Predictions of a model fitted to DFT for known or invented materials (not first-principles results).

- strontium gallium sulfide (Pnma), gallium interstitial, growth conditions giving the lowest defect formation energy: ML-r2SCAN with HSE06 band edges (remark: further charges may be stable) energy of defect formation with the Fermi level at the gap centre 1.77 eV
- calcium carbodiimide (I-42d), interstitial lithium: an ML model of the study of a defect (r2SCAN, against HSE06's band edges) (remark: further charges may be stable) defect formation energy E_f (E_F at midgap, most favorable chemical potentials) 0.37 eV